{"formula": "HfY2O5", "sg": "P-1", "case": "vacant hafnium site", "xc": "ML-hybrid DFT (HSE06)", "remark": "further charges may be stable", "transition level above valence band (0/-1) [eV]": 1.58}
{"formula": "Y2S5", "sg": "Cmcm", "case": "(010) surface", "xc": "an ML model of the study of adsorption in HSE06+D4 (starting from r2SCAN+rVV10's structures)", "adsorption energy of CO by HSE06+D4 [eV]": -0.18}
{"formula": "Rb2CaFeC6N6", "sg": "P2_1/c", "xc": "ML-DFT (r2SCAN)", "estimated band gap [eV]": 4.43}
{"formula": "amorphous (Al0.5In0.5)2O3", "xc": "ML-r2SCAN+rVV10", "remark": "a learned potential made the glass", "density [g/cm³]": 5.17}
{"formula": "GaAs/Hg0.625Zn0.375Se heterostructure, pseudomorphic on GaAs(001)", "xc": "ML-HSE06 + spin-orbit coupling", "remark": "this method failed a lab check", "electron barrier from the first layer into the second [eV]": -1.02}
{"formula": "TaCuBa2O6", "sg": "Fm-3m", "xc": "ML-hybrid DFT (HSE06)", "estimated band gap [eV]": 2.21}
{"formula": "amorphous As52Sb12Se21Te15", "xc": "ML-hybrid DFT (HSE06)", "remark": "a learned potential made the glass", "estimated gap without tail states [eV]": 1.59}
{"formula": "MoIr3", "sg": "Pm-3m", "case": "neutral Mo vacancy, Mo-rich", "xc": "ML-DFT (r2SCAN)", "formation energy [eV]": 1.77}
{"formula": "PdNiZn", "sg": "P2/m", "xc": "ML-DFT (r2SCAN)", "bulk modulus [GPa]": 168}
{"formula": "Li8N2S", "sg": "I4_1md", "case": "sulfur antisite on the nitrogen site, in the growth that favours it most", "xc": "ML-r2SCAN with HSE06 band edges", "remark": "further charges may be stable", "formation energy with Fermi level in mid gap [eV]": 0.79}
{"formula": "LuTlFr2F6", "sg": "Fm-3m", "xc": "ML-hybrid DFT (HSE06)", "electronic permittivity": 2.48}
{"formula": "BiMoO4Cl", "sg": "C2/m", "xc": "ML-DFT (r2SCAN)", "remark": "without LO-TO splitting", "highest zone-center phonon [cm⁻¹]": 946}
{"formula": "GaSc4Ba2B22", "sg": "I4_1/amd", "xc": "ML-DFT (r2SCAN)", "formation energy [eV per atom]": -0.53}
{"formula": "NbTeAs3Se5", "sg": "P4mm", "xc": "ML-DFT (r2SCAN)", "phonon-limited resistivity at 300 K [μΩ cm]": 79}
{"formula": "CaAl2Ge2O7(OH)2·H2O", "sg": "Pna2_1", "xc": "ML-DFT (r2SCAN)", "bulk modulus [GPa]": 104}
{"formula": "SnHfO4", "sg": "Cmmm", "case": "aluminum atom occupying a hafnium lattice site", "xc": "ML-r2SCAN with HSE06 band edges", "remark": "further charges may be stable", "transition level above valence band (0/-1) [eV]": 0.99}